Estimated by a model fitted to DFT

{"compound": "diamond cubic Si", "space_group": "Fd-3m", "system": "Ge on Si's site next to interstitial K", "method": "ML-predicted hybrid DFT (HSE06)", "binding energy (positive if they attract) (between neutral defects) [eV]": 0.05}
{"compound": "polar orthorhombic hafnium(IV) oxide", "space_group": "Pca21", "system": "titanium–sodium complex (Ti(Hf)–Na(i))", "method": "ML-hybrid DFT (HSE06)", "binding energy (positive if they attract) (Ti_Hf(-1) + Na_i(+1) → Ti_Hf–Na_i(0)) [eV]": 0.64}
{"compound": "zinc-blende gallium monoarsenide", "space_group": "F-43m", "system": "aluminum–selenium complex (AlGa–SeAs)", "method": "ML-hybrid DFT (HSE06)", "binding energy (positive if they attract) (Fermi level at mid-gap) [eV]": 0.03}
{"compound": "hafnium zirconate (HfZrO4)", "space_group": "Pc", "system": "yttrium–fluorine complex (Y(Zr)–F(i)), an ordered alloy", "method": "ML-estimated hybrid DFT (HSE06)", "binding energy (positive if they attract) (between neutral defects) [eV]": 1.04}
{"compound": "wurtzite ZnO", "space_group": "P63mc", "system": "Si on O's site next to interstitial H", "method": "ML-hybrid DFT (HSE06)", "binding energy (positive if they attract) (between neutral defects) [eV]": 0.43}
{"compound": "beta-Ga2O3", "space_group": "C2/m", "system": "B on Ga's site next to a vacancy of Ga", "method": "ML-estimated hybrid DFT (HSE06)", "binding energy (positive if they attract) (Fermi level at the conduction band's bottom) [eV]": 0.4}
{"compound": "zircon (ZrSiO4)", "system": "antimony–hydrogen complex (Sb(Zr)–H(i))", "method": "ML-estimated hybrid DFT (HSE06)", "binding energy (positive if they attract) (Sb_Zr(+1) + H_i(+1) → Sb_Zr–H_i(+2)) [eV]": -0.33}
{"compound": "hexagonal lanthanum sesquioxide", "space_group": "P-3m1", "system": "fluorine–zinc complex (FO–ZnLa)", "method": "surrogate hybrid DFT (HSE06)", "binding energy (positive if they attract) (F_O(+1) + Zn_La(+1) → F_O–Zn_La(+2)) [eV]": 0.29}